Learned estimates of DFT results for materials that may not exist (not calculations).

With ML-r2SCAN meta-GGA, we obtain for WCoPd$_{2}$ (No. 139) a plasma energy ħω_p of 3.86 eV.
Calculations on Mg4Pt2In5 (P2/m) with ML-r2SCAN meta-GGA yield a plasma energy ħω_p of 5.88 eV.
With ML-r2SCAN meta-GGA, we obtain for Hf$_{4}$NbAu$_{3}$ (No. 139) a plasma energy ħω_p of 3.61 eV.
With ML-r2SCAN meta-GGA, we obtain for YCu$_{3}$Si$_{2}$ (No. 12) a plasma energy ħω_p of 4.13 eV.
With ML-r2SCAN meta-GGA, we obtain for LiBi$_{3}$ (No. 47) a plasma energy ħω_p of 6.95 eV.
With ML-r2SCAN+rVV10, we obtain for Sn$_{4}$PTe$_{2}$Se (No. 1) a plasma energy ħω_p of 3.61 eV.
With ML-r2SCAN meta-GGA, we obtain for SrAg2In9 (P6/mmm) a plasma energy ħω_p of 5.24 eV.
Calculations on Pd9Fe9S16 (P-31m) with ML-r2SCAN meta-GGA yield a plasma energy ħω_p of 1.35 eV.
With ML-r2SCAN meta-GGA, we obtain for Li$_{4}$Ir$_{2}$Ru$_{14}$O$_{33}$ (No. 35) a plasma energy ħω_p of 1.23 eV.
Calculations on Zr3Sc2SmC6 (C2/m, No. 12) with ML-r2SCAN meta-GGA yield a plasma energy ħω_p of 4.11 eV.
Calculations on Hf2Nb3Ga3 (Cmcm) with ML-r2SCAN meta-GGA yield a plasma energy ħω_p of 3.20 eV.
Calculations on Pd$_{3}$Zn$_{10}$ (No. 55) with ML-r2SCAN meta-GGA yield a plasma energy ħω_p of 6.30 eV.
With ML-r2SCAN meta-GGA, we obtain for MoPt$_{6}$Ag (No. 123) a plasma energy ħω_p of 3.89 eV.
With ML-r2SCAN meta-GGA, we obtain for Ca$_{2}$Tc$_{2}$N$_{5}$ (No. 12) a plasma energy ħω_p of 1.94 eV.
Calculations on BaCaF$_{5}$ (No. 47) with ML-r2SCAN meta-GGA yield a plasma energy ħω_p of 1.01 eV.
Calculations on ZrTi$_{2}$Cu$_{2}$Te$_{2}$Pt (No. 2) with ML-r2SCAN meta-GGA yield a plasma energy ħω_p of 1.42 eV.
Calculations on Mn3Al (Cmcm) with ML-r2SCAN meta-GGA yield a plasma energy ħω_p of 2.78 eV.
With ML-r2SCAN meta-GGA, we obtain for Ti$_{3}$In$_{2}$N (No. 213) a plasma energy ħω_p of 1.83 eV.
With ML-r2SCAN meta-GGA, we obtain for Re$_{5}$Si$_{3}$ (No. 140) a plasma energy ħω_p of 2.83 eV.
With ML-r2SCAN meta-GGA, we obtain for Ta2Al7 (Fmmm) a plasma energy ħω_p of 3.76 eV.
Calculations on Rh$_{14}$AlAs (No. 123) with ML-r2SCAN meta-GGA yield a plasma energy ħω_p of 4.46 eV.
Calculations on Cu$_{8}$Ru (No. 139) with ML-r2SCAN meta-GGA yield a plasma energy ħω_p of 4.55 eV.
With ML-r2SCAN meta-GGA, we obtain for Pd8ZnSb2 (Immm) a plasma energy ħω_p of 4.48 eV.
Calculations on Y2RuZn8 (P4/mmm) with ML-r2SCAN meta-GGA yield a plasma energy ħω_p of 4.07 eV.
Calculations on BaTiMgAg (No. 216) with ML-r2SCAN meta-GGA yield a plasma energy ħω_p of 2.84 eV.
With ML-r2SCAN+rVV10, we obtain for Mn$_{3}$AlAs$_{3}$ (No. 11) a plasma energy ħω_p of 2.47 eV.
Calculations on Sc$_{3}$CoNi$_{2}$ (No. 123) with ML-r2SCAN meta-GGA yield a plasma energy ħω_p of 5.08 eV.
Calculations on Sr$_{4}$RhNi$_{2}$ (No. 166) with ML-r2SCAN meta-GGA yield a plasma energy ħω_p of 2.41 eV.
With ML-r2SCAN meta-GGA, we obtain for Ir$_{3}$As$_{4}$ (No. 12) a plasma energy ħω_p of 3.77 eV.
With ML-r2SCAN meta-GGA, we obtain for Y$_{3}$IrS$_{2}$ (No. 70) a plasma energy ħω_p of 2.29 eV.
With ML-r2SCAN+U, we obtain for FeBiSbPtAu$_{8}$ (No. 65) a plasma energy ħω_p of 4.05 eV.
With ML-r2SCAN meta-GGA, we obtain for Zn$_{2}$InNi$_{31}$Au$_{2}$ (No. 186) a plasma energy ħω_p of 4.31 eV.